* LaV(PO4)2 (C2): ML-r2SCAN+U CBM effective mass 16.2 m₀
* C14H22 (P21/c): ML-r2SCAN+rVV10 CBM effective mass 3.2 m₀
* In21Al7BaSe2S42 (Cmc21): ML-r2SCAN meta-GGA CBM effective mass 0.47 m₀
* C14H14O4 (P2/m): ML-r2SCAN+rVV10 CBM effective mass 4.3 m₀